Machine-learning estimates, not calculations

silicon nitride [P6_3/m, no. 176], migration of the S_N–V_N pair, β-phase, net charge 0 / ML-HSE06 / migration barrier 5.34 eV
hafnium oxide [Pca2_1, no. 29], Ru_i diffusion, polar orthorhombic, net charge 0 / ML-r²SCAN / migration barrier 1.95 eV
zirconia [P4_2/nmc, no. 137], migration of the Mo_Zr–V_Zr pair, tetragonal, doubly negative / surrogate r²SCAN / migration barrier 3.39 eV
tantalum carbide [Fm-3m, no. 225], migration of the P_C–V_C pair, rock-salt / ML-estimated r²SCAN / migration barrier 3.75 eV
Si [Fd-3m], Ti migration by the vacancy mechanism, diamond-cubic, on Si's site, paired with a vacancy of Si, charge +1 / ML-predicted r²SCAN / migration barrier 1.91 eV
zinc telluride, migration of the Sb_Zn–V_Zn pair, singly positive / surrogate r²SCAN / migration barrier 1.68 eV
BN [F-43m], Pd migration by the interstitial mechanism, zinc-blende, charge 0 / ML-predicted r²SCAN / migration barrier 1.31 eV
indium oxide [Ia-3, no. 206], H_i diffusion, bixbyite, singly negative / ML-predicted HSE06 / migration barrier 1.42 eV
silicon carbide [P6_3mc, no. 186], Mn_i diffusion, 4H, singly positive / ML-estimated HSE06 / migration barrier 3.36 eV
gallium phosphide, migration of the C_P–V_P pair, doubly negative / ML-estimated r²SCAN / migration barrier 2.71 eV
GeO2 [P3121], W migration by the interstitial mechanism, α-quartz, charge +3 / ML-predicted r²SCAN / migration barrier 1.47 eV
titanium dioxide [P4_2/mnm, no. 136], Mo_i diffusion, rutile, net charge +4 / estimated r²SCAN / migration barrier 1.58 eV
zirconium silicate [I4_1/amd, no. 141], I_i diffusion, zircon-type, singly negative / ML-HSE06 / migration barrier 0.25 eV
magnesium oxide, Cr_i diffusion, doubly positive / ML-predicted r²SCAN / migration barrier 0.73 eV
WSe2 [P63/mmc], Br migration by the interstitial mechanism, bulk 2H, charge -1 / surrogate HSE06 / migration barrier 1.13 eV
zinc oxide, Mn_i diffusion, triply positive / surrogate HSE06 / migration barrier 1.02 eV
MoS2 [P63/mmc], Ta migration by the interstitial mechanism, bulk 2H, charge +2 / estimated r²SCAN / migration barrier 1.55 eV
carbon [Fd-3m, no. 227], I_i diffusion, diamond-cubic, triply positive / ML-HSE06 / migration barrier 5.16 eV
BeO [P63mc], Hf migration by the vacancy mechanism, wurtzite, on Be's site, paired with a vacancy of Be, charge 0 / ML-r²SCAN / migration barrier 2.51 eV
Ge [Fd-3m], Mo migration by the interstitial mechanism, diamond-cubic, charge +3 / surrogate r²SCAN / migration barrier 1.28 eV
tin monoxide [P4/nmm, no. 129], S_i diffusion, tetragonal, doubly positive / estimated HSE06 / migration barrier 1.23 eV
Ni [Fm-3m], La migration by the vacancy mechanism, fcc, on Ni's site, paired with a vacancy of Ni / ML-estimated r²SCAN / migration barrier 1.7 eV
tungsten disulfide [P6_3/mmc, no. 194], Cr_i diffusion, bulk 2H, triply positive / estimated r²SCAN / migration barrier 1.28 eV
cadmium telluride, Zr_i diffusion, singly positive / ML-predicted HSE06 / migration barrier 1.34 eV